Q: What does ML-r2SCAN+rVV10 with HSE06 band edges give for a Hg vacancy defect in Zn11Si2Hg3Se3S15 (C2/m) (in the growth limit that most favours this defect) (remark: further charges may be stable)?
A: The formation energy E_f of the defect with charge +1 for a Fermi level at the top of the valence band is 1.80 eV.

Q: What does ML-DFT (r2SCAN) give for TiTa2Au2 (P4/mbm) (remark: probably metallic, and in good metals electrons carry most of the heat)?
A: The theoretical minimum κ_L is 0.702 W/(m K).

Task: estimate the ML-DFT (r2SCAN) result for Zr7VCo24As16 (P1).
Answer: C44 92.1 GPa

Task: estimate the ML-r2SCAN+rVV10 shifted to the HSE06 gap result for K3In2H5Cl10 (C2/m).
Answer: optical anisotropy Δn (589 nm) 0.058

Task: estimate the ML-r2SCAN+rVV10 result for Mg2HfSnN4 (Ama2).
Answer: theoretical minimum κ_L 1.34 W/(m K)

Q: What does ML-DFT (r2SCAN) give for TiIrSb (F-43m)?
A: The maximum phonon wavenumber is 281 1/cm.

Task: estimate the ML-r2SCAN+rVV10 shifted to the HSE06 gap result for barium disilicate (BaSi2O5) (P1).
Answer: linear absorption coefficient (direct transitions, 589 nm) 0.0 per μm

Q: What does ML-r2SCAN+rVV10 give for Rb2KZnBr5 (I4/mcm)?
A: The predicted direct gap E_g^dir is 4.06 eV.